Surrogate-model predictions

| Compound | Space group | System | Theory | Result |
|---|---|---|---|---|
| theta-Al2O3 | C2/m | Y on Al's site next to interstitial Fe | ML-HSE06 | pair binding energy (energy released on pairing) for neutral pair from neutral constituents 0.37 eV |
| 4H-silicon carbide | P63mc | Be–P defect pair (Be_i–P_Si) | ML-estimated HSE06 | pair binding energy (energy released on pairing) for P_Si^+1 + Be_i^+2 ⇌ (P_Si-Be_i)^+3 -1.1 eV |
| ferroelectric orthorhombic hafnia | - | Sn–Be defect pair (SnHf–BeHf) | ML-predicted HSE06 | pair binding energy (energy released on pairing) for neutral pair from neutral constituents 0.5 eV |
| aluminum nitride (AlN) | - | Cl–As defect pair (ClN–AsN) | ML-predicted HSE06 | pair binding energy (energy released on pairing) for As_N^+2 + Cl_N^+2 ⇌ (As_N-Cl_N)^+4 -1.32 eV |
| gallium nitride (GaN) | - | C–Ba defect pair (C_i–Ba_Ga) | ML-HSE06 | pair binding energy (energy released on pairing) for Ba_Ga^-1 + C_i^0 ⇌ (Ba_Ga-C_i)^-1 0.57 eV |